Neural-network predictions for materials that may not exist (not simulated directly).

ML-r2SCAN run on Pt2Ga3 in #62 finished: elastic stiffness constant C11 = 211 GPa
ML-r²SCAN+U+rVV10 shifted to the HSE06 gap run on K2CrCl4F2 in C2/m finished: predicted absorption edge offset above E_g = 0.225 eV